Within ML-r2SCAN+rVV10, Be₂InNbN₄ [Pm, no. 6] is found to have a Young's modulus of 200 GPa.

Within ML-DFT (r2SCAN), KBaYWO₆ [P4₂/mmc, no. 131] is found to have a Young's modulus of 212 GPa.